{"compound": "La2Ir4InGa3", "space_group": "P-4m2", "method": "ML-r²SCAN", "elastic constant C13 [GPa]": 122}
{"compound": "Ba3Ta2O8", "space_group": "R-3m", "method": "ML-r²SCAN", "elastic constant C13 [GPa]": 52}
{"compound": "Na8CoO6", "space_group": "P63cm", "method": "ML-r2SCAN+U and HSE06", "elastic constant C13 [GPa]": 34}
{"compound": "La3Ir2MnIn3", "space_group": "P-62m", "method": "ML-r²SCAN", "elastic constant C13 [GPa]": 69}